crystal	symmetry	method	intrinsic resistivity at 300 K [uOhm cm]
Y4Mn12ZnPt3Rh12	No. 25	ML-r2SCAN	58
CrCu21Si28Ni9Rh5	No. 6	ML-r2SCAN	35.1
Sc5Al2CSe	No. 166	ML-r2SCAN	81
Pt2TaAl	No. 225	ML-PBEsol	82
Ca2BiYb	No. 63	ML-r2SCAN	68
Ga5Ru5Cu2	No. 12	ML-r2SCAN	39.8
Zr5As3	I4/mcm	ML-r2SCAN	94
Ca4Pd4Ge3	C2/c	ML-PBEsol	58
LaMn2Ge2	I4/mmm	ML-PBEsol	127
Mo3Bi	R-3m	ML-PBEsol with spin–orbit coupling	37.8
HfZr7Ti2Si14	No. 6	ML-r2SCAN	29.2
Pb2LaCu3O7	No. 47	ML-r2SCAN	49
Zn8MoSN8	No. 166	ML-r2SCAN	79
LaN2	No. 15	ML-r2SCAN	26.7
Ti2InC	P63/mmc	ML-r2SCAN	11.5
SrCu	No. 221	ML-r2SCAN	15.4